Surrogate-model predictions

With ML-predicted HSE06, we obtain for Na on Ga's site next to a vacancy of Ga in wurtzite GaN (P63mc) a binding energy, neutral complex from neutral partners of 2.47 eV. With ML-HSE06, we obtain for La replacing a Zr atom next to a Hf vacancy in Hf0.5Zr0.5O2 in hafnia's polar orthorhombic form, with Hf and Zr in alternate (001) planes (remark: shallow levels aren't counted) a ε(-1/-2) referenced to the valence band edge of 1.89 eV. Calculations on a complex of an In atom occupying a C site and S substituting for C in 4H-SiC (P63mc) with ML-estimated HSE06 yield a binding energy (positive if they attract) (In_C(-1) + S_C(+2) → In_C–S_C(+1)) of 0.89 eV. With estimated HSE06, we obtain for Al at an In site paired with a Zn_In substitution in zinc-blende InP (F-43m) a binding energy (positive if they attract) (between neutral defects) of -0.03 eV. Calculations on the Ti-on-Si substitution directly beside Cd substituting for Si in β-Si3N4 with ML-estimated HSE06 yield a charge-neutral pair binding energy of 0.38 eV. With surrogate HSE06, we obtain for one Ge atom in place of a host Ga atom immediately neighbouring the Nb_Ga substitutional defect in zinc-blende GaP (remark: shallow levels aren't counted) a transition level above valence band (+3/+2) of 0.24 eV. Calculations on Sc in place of one Hf atom paired with substitutional Si on the O sublattice in polar orthorhombic HfO2 with ML-HSE06 (remark: shallow levels aren't counted) yield a position of the +5/+3 level above the VBM of 2.54 eV. With estimated HSE06, we obtain for a single Ca vacancy and an interstitial K atom on neighbouring sites in CaF2 (Fm-3m) a charge-conserving binding energy for v_Ca(-1) + K_i(+1) → v_Ca–K_i(0) of 1.83 eV. With ML-predicted HSE06, we obtain for the O monovacancy in the first coordination shell of substitutional As on the O site in α-quartz SiO2 (remark: shallow levels aren't counted) a +4/+3 thermodynamic level (from VBM) of 0.04 eV. With ML-estimated r2SCAN, we obtain for Ru_int(+2) in orthorhombic Si2N2O a diffusion barrier of 0.82 eV. With ML-estimated HSE06, we obtain for the 1NN complex of the S_N substitutional defect with Sn substituting for Al in wurtzite AlN a binding energy at E_F = the valence band's top of -0.8 eV. With surrogate HSE06, we obtain for the first-neighbour pair formed by a vacancy left by a missing Ga atom and As substituting for O in beta-Ga2O3 (C2/m) (remark: shallow levels aren't counted) an energy of the +2/+1 transition below the conduction band bottom of 1.66 eV. With ML-estimated r2SCAN, we obtain for the +3 state of the Ga interstitial in orthorhombic YF3 a rate-limiting migration barrier of 1.63 eV. Calculations on a nearest-neighbor pair of a Co interstitial and Ca at an Al site in θ-Al2O3 with ML-estimated HSE06 yield a binding energy for all-neutral constituents of 5.48 eV. With ML-estimated r2SCAN, we obtain for Mo migration by the interstitial mechanism in SnO (P4/nmm) (tetragonal, charge +3) a migration barrier of 1.26 eV. With ML-estimated HSE06, we obtain for O on Si's site next to interstitial Cl in silicon an equilibrium binding energy at mid-gap of 2.05 eV. With ML-predicted r2SCAN, we obtain for Co_int carrying total charge 0 in SnO2 (rutile) a diffusion barrier of 0.34 eV. Calculations on Se_O with a neighbouring V_O with charge +2 in hexagonal La2O3 with surrogate r2SCAN yield an activation energy for migration of 1.9 eV. Calculations on the Cu_Zn-N_i pair in wurtzite ZnO (P63mc) with ML-HSE06 (remark: shallow levels aren't counted) yield a position of the 0/-1 level above the VBM of 1.92 eV. With estimated HSE06, we obtain for the Nb_In-V_O complex in bixbyite In2O3 (Ia-3) a complex binding energy, Nb_In(+2) + v_O(+2) → Nb_In–v_O(+4) of -1.28 eV. With estimated HSE06, we obtain for a complex of Lu substituting for B and Cu at an interstitial site at nearest-neighbour separation in cubic BAs (F-43m) a neutral binding energy of 0.37 eV. Calculations on Si substituting for Zr next to a W_Zr substitution in monoclinic ZrO2 (P21/c) with ML-HSE06 (remark: shallow levels aren't counted) yield a location of ε(-2/-3) above the valence band edge of 5.19 eV. Calculations on O on Ge's site next to interstitial C in zinc-blende SiGe (an ordered alloy) with estimated HSE06 yield a complex binding energy with E_F at mid-gap of 2.75 eV. Calculations on a complex of the K_Zn substitutional defect and Ni substituting for Zn at nearest-neighbour separation in zinc-blende ZnSe (F-43m) with surrogate HSE06 yield a binding energy (positive if they attract) (K_Zn(0) + Ni_Zn(0) → K_Zn–Ni_Zn(0)) of 0.55 eV. With ML-predicted HSE06, we obtain for the Li_W-Zr_W complex in 2H-WSe2 a binding energy (positive if they attract) (between neutral defects) of 1.15 eV. Calculations on Be on interstitial sites carrying total charge 0 in Cu2O (cuprite) with estimated r2SCAN yield a long-range migration barrier of 0.8 eV. With ML-estimated HSE06, we obtain for a complex of substitutional arsenic on the silicon sublattice and phosphorus on the silicon site in HfSiO4 (I41/amd) a charge-conserving binding energy for As_Si(-3) + P_Si(-3) → As_Si–P_Si(-6) of -1.43 eV. With ML-predicted HSE06, we obtain for the P_Mg-V_Mg complex in MgO (Fm-3m) a complex binding energy with E_F at mid-gap of 2.23 eV. Calculations on the In_Ga-Y_Ga complex in zinc-blende GaAs (F-43m) with estimated HSE06 yield a pair binding energy for a Fermi level at the valence band's top of -0.03 eV. With estimated r2SCAN, we obtain for migration of interstitial Ba in InGaZnO4 (P2/m) (ordered crystalline, charge +2) a migration energy of 1.42 eV. Calculations on the Ag_Ge-Ga_Ge complex in germanium with ML-predicted HSE06 (remark: shallow levels aren't counted) yield a transition level above valence band (0/-1) of 0.17 eV. Calculations on the C_i-Ni_i pair in zinc-blende AlAs with ML-HSE06 (remark: shallow levels aren't counted) yield a transition level for 0/-1 relative to the VBM of 1.44 eV.